Estimates for ideal, clean interfaces

| compound | method | remark | interface separation energy [J/m2] |
|---|---|---|---|
| cubic TiC(100)/orthorhombic AlGaN₂(010) [wurtzite (10-10)] stack | ML-estimated r2SCAN+rVV10 | this method failed a lab check: work of separation | 1.51 |